Estimates, from a fitted model

# ML-estimated heat of formation [eV/atom]; ML-estimated bulk modulus [GPa]; ML-estimated coefficient of thermal conductivity [W/(m K)]; ML-estimated volume per atom [Å³]; ML-estimated polycrystalline Young's modulus [GPa]
HfH$_4$ -0.32 102 14.7 7.50 143
Sn4Bi2S7 -0.47 34.3 0.83 24.8 46.2
TlNa$_2$Te$_2$ -0.70 18.5 0.55 31.8 20.8
EuKCl$_4$ -2.41 22.3 1.51 28.2 24.1
MoH$_8$O$_8$ -1.17 17.7 1.66 9.77 25.3
CaCl$_3$Li -2.50 28.8 1.51 22.7 35.9
NiH$_2$ 0.01 144 40.3 5.85 158
InLiC 0.09 96 16.5 13.30 173